# Estimates from a network trained on simulations (not simulated directly)

F5NiSr (space group No. 14) by ML-HSE06 → predicted band gap 3.52 eV